Q: What does ML-r2SCAN give for Bi₂Te₂S (C2/m)?
A: The average linear thermal expansion coefficient at room temperature is 17 ppm/°C.

Task: estimate the ML-r2SCAN+rVV10 result for LiScIn4S8 (R3m).
Answer: average linear thermal expansion coefficient at room temperature 8 ppm/°C

Task: estimate the ML-r2SCAN, quasi-harmonic to first order result for V₃Cr₃GeIr (Ia3̄).
Answer: r2SCAN-calculated average linear thermal expansivity at room temperature 9 ppm/°C

Task: estimate the ML-r2SCAN, quasi-harmonic to first order result for Nb2Ni2Rh4B (Cmmm).
Answer: r2SCAN-calculated average linear thermal expansivity at room temperature 8 ppm/°C

Q: What does ML-r2SCAN, quasi-harmonic to first order give for Ca₂Nb₂O₇ (calcium pyroniobate) (P1)?
A: The r2SCAN-calculated average linear thermal expansivity at room temperature is 10 ppm/°C.

Task: estimate the ML-r2SCAN, quasi-harmonic to first order result for Cu₁₁Si₂₄Pd₁₁Ru₂ (P4/mmm).
Answer: r2SCAN-calculated average linear thermal expansivity at room temperature 12 ppm/°C

Task: estimate the ML-r2SCAN, quasi-harmonic to first order result for Mg₆Mn₅Ge₃N₁₄ (P3).
Answer: r2SCAN-calculated average linear thermal expansivity at room temperature 5 ppm/°C

Q: What does ML-r2SCAN, quasi-harmonic to first order give for In₄Cu₁₅Si₆Pd₁₅ (P6̄m2)?
A: The r2SCAN-calculated average linear thermal expansivity at room temperature is 15 ppm/°C.

Task: estimate the ML-r2SCAN, quasi-harmonic to first order result for RbSeO₂F (P2₁/m).
Answer: r2SCAN-calculated average linear thermal expansivity at room temperature 31 ppm/°C

Q: What does ML-r2SCAN, quasi-harmonic to first order give for BeGaO(BO₃) (Pnma)?
A: The r2SCAN-calculated average linear thermal expansivity at room temperature is 7 ppm/°C.

Task: estimate the ML-r2SCAN result for YZnBi (P6̄m2).
Answer: average linear thermal expansion coefficient at room temperature 15 ppm/°C

Task: estimate the ML-r2SCAN result for YCuO₃ (R3̄c).
Answer: average linear thermal expansion coefficient at room temperature 9 ppm/°C

Task: estimate the ML-r2SCAN result for Sr₃Pd₂Sn₃ (C2/m).
Answer: average linear thermal expansion coefficient at room temperature 17 ppm/°C

Q: What does ML-r2SCAN give for MnSi₂Ge₂S₁₀ (Cmc2₁)?
A: The average linear thermal expansion coefficient at room temperature is 12 ppm/°C.

Q: What does ML-r2SCAN give for AsTeO₄Br (P2₁/m)?
A: The average linear thermal expansion coefficient at room temperature is 20 ppm/°C.

Task: estimate the ML-r2SCAN, quasi-harmonic to first order result for K2PbCeS4 (P2/m).
Answer: r2SCAN-calculated average linear thermal expansivity at room temperature 20 ppm/°C

Task: estimate the ML-r2SCAN, quasi-harmonic to first order result for Y₄Ir₃Si (Pmm2).
Answer: r2SCAN-calculated average linear thermal expansivity at room temperature 10 ppm/°C

Q: What does ML-r2SCAN give for CuZnVO₄ (Cmcm)?
A: The average linear thermal expansion coefficient at room temperature is 12 ppm/°C.

Task: estimate the ML-r2SCAN, quasi-harmonic to first order result for Sc₅GaN₅ (P4/mmm).
Answer: r2SCAN-calculated average linear thermal expansivity at room temperature 9 ppm/°C

Q: What does ML-r2SCAN, quasi-harmonic to first order give for V₆SiCd₃ (Cmce)?
A: The r2SCAN-calculated average linear thermal expansivity at room temperature is 12 ppm/°C.

Q: What does ML-r2SCAN, quasi-harmonic to first order give for RbN₃ (rubidium azide) (I4/mcm)?
A: The r2SCAN-calculated average linear thermal expansivity at room temperature is 39 ppm/°C.

Task: estimate the ML-r2SCAN result for Ca₂TiS₄ (P4₃22).
Answer: average linear thermal expansion coefficient at room temperature 13 ppm/°C

Task: estimate the ML-r2SCAN result for Ca₃ZnNi₄(SO₄)₈ (C2/m).
Answer: average linear thermal expansion coefficient at room temperature 12 ppm/°C

Q: What does ML-r2SCAN+U give for Mn₉Al₄Fe₂O₁₈ (Pnnm)?
A: The average linear thermal expansion coefficient at room temperature is 8 ppm/°C.

Q: What does ML-r2SCAN, quasi-harmonic to first order give for TaFe₄Au (F4̄3m)?
A: The r2SCAN-calculated average linear thermal expansivity at room temperature is 10 ppm/°C.

Task: estimate the ML-r2SCAN, quasi-harmonic to first order result for Ta₁₀C₇ (C2/m).
Answer: r2SCAN-calculated average linear thermal expansivity at room temperature 5 ppm/°C

Q: What does ML-r2SCAN, quasi-harmonic to first order give for ScMnC (Fmm2)?
A: The r2SCAN-calculated average linear thermal expansivity at room temperature is 8 ppm/°C.

Task: estimate the ML-r2SCAN result for La₃NiFeS₇ (F4̄3m).
Answer: average linear thermal expansion coefficient at room temperature 10 ppm/°C

Task: estimate the ML-r2SCAN result for La2O2Se (P-3m1).
Answer: average linear thermal expansion coefficient at room temperature 10 ppm/°C

Task: estimate the ML-r2SCAN, quasi-harmonic to first order result for Cd₂Ga₃PbF₁₅ (P2₁2₁2₁).
Answer: r2SCAN-calculated average linear thermal expansivity at room temperature 17 ppm/°C

Task: estimate the ML-r2SCAN, quasi-harmonic to first order result for TaNiSi (Pnma).
Answer: r2SCAN-calculated average linear thermal expansivity at room temperature 7 ppm/°C

Q: What does ML-r2SCAN, quasi-harmonic to first order give for BaBeSiSe₄ (Ama2)?
A: The r2SCAN-calculated average linear thermal expansivity at room temperature is 13 ppm/°C.